formula & space group & case & method & remark & result \\
\hline
W$_{3}$Al$_{2}$C & #213 & single Al ↔ W site swap, charge: 0 & ML-r2SCAN & - & energy required to interchange two atoms on nearby lattice sites 1.02 eV \\
interface between CuAu (101) and Nb-terminated Nb$_{2}$AlC (0001) (211 MAX type) & - & - & ML-r2SCAN+rVV10 & this method failed a lab check & interfacial work of separation 4.12 J/m² \\
Cd$_{3}$SiGe$_{2}$P$_{6}$ & #2 & - & ML-r2SCAN & - & shear elastic modulus 38.1 GPa \\
amorphous SiO2/HfO2 with an oxide layer of 75% Gd and 25% Eu & - & - & ML-r2SCAN & a learned potential made the glass; this method failed a lab check; the HfO2 is largely crystalline & threshold voltage shift -0.451 V \\